These calculated values have been blurred a little, so none is exact

We ran approximate HSE06 on the V_Te defect directly beside an empty Te lattice site in zinc-blende CdTe and found that its binding energy, neutral complex from neutral partners is 0.12 eV.
We ran approximate HSE06 on the Mg_Zn-W_In complex in InGaZnO4 (P2/m) (an ordered alloy) (remark: Mg_Zn–W_In(+3) may not be converged; W_In(+3) may not be converged) and found that its stabilization energy of the pair in Mg_Zn(0) + W_In(+3) → Mg_Zn–W_In(+3) is -0.07 eV.
When the Hf-on-Zr substitution directly beside substitutional Sc on the Zr site in monoclinic ZrO2 is calculated with approximate HSE06, the energy gain upon Hf_Zr(0) + Sc_Zr(-1) → Hf_Zr–Sc_Zr(-1) is -0.06 eV.
We ran approximate HSE06 on Ga occupying one Mg site with Ga at a site normally held by Mg as its nearest neighbour in rock-salt MgO and found that its energy released by the reaction Ga_Mg(-1) + Ga_Mg(-1) → Ga_Mg–Ga_Mg(-2) is -0.5 eV.
We ran approximate HSE06 on N on P's site next to Si on Ga's site in zinc-blende GaP and found that its complex binding energy, N_P(0) + Si_Ga(+1) → N_P–Si_Ga(+1) is -0.08 eV.
We ran approximate HSE06 on a nearest-neighbor pair of an O vacancy and a vacancy on the O site in rutile TiO2 (remark: sensitive to the host's soft mode; v_O–v_O(+4) may not be converged) and found that its energy released by the reaction v_O(+2) + v_O(+2) → v_O–v_O(+4) is 0.64 eV.
We ran approximate HSE06 on a nearest-neighbor pair of a H_i interstitial and substitutional Mg on the B sublattice in bulk hexagonal BN and found that its binding energy, neutral complex from neutral partners is 5.3 eV.
We ran approximate HSE06 on the B_Ga-Mg_Ga pair in zinc-blende GaAs (F-43m) and found that its binding energy (positive if they attract) (B_Ga(0) + Mg_Ga(-1) → B_Ga–Mg_Ga(-1)) is -0.02 eV.